Calculated results with some random noise added

formula, space group, system, theory, remark, result
silicon, -, complex of an interstitial Cl atom and Te on the Si sublattice at nearest-neighbour separation, approximate HSE06, -, complex binding energy with E_F at the valence band's top -0.07 eV
hexagonal GaN, -, P-on-N substitution directly beside the N vacancy, approximate HSE06, -, binding energy (positive if they attract) (Fermi level at the valence band's top) -0.27 eV
3C-SiC, F-43m, complex of N replacing a C atom and a Si vacancy, approximate HSE06, v_Si can rearrange into a lower defect, binding energy for all-neutral constituents 2.47 eV
α-Al2O3, R-3c, Mg-on-Al substitution as a nearest neighbour of one Zr atom in place of a host Al atom, approximate HSE06, -, equilibrium binding energy at the valence band's top -0.23 eV
ferroelectric orthorhombic HfO2, -, substitutional Ti on the Hf site with the V_Hf defect as its nearest neighbour, approximate HSE06, Ti_Hf–v_Hf can rearrange into a lower defect; v_Hf can rearrange into a lower defect, charge-conserving binding energy for Ti_Hf(0) + v_Hf(-2) → Ti_Hf–v_Hf(-2) 0.44 eV